Bi dissolved in Ti at 500 K
functional: ML-DFT-r2SCAN
free energy of segregation to grain boundaries: -0.39 eV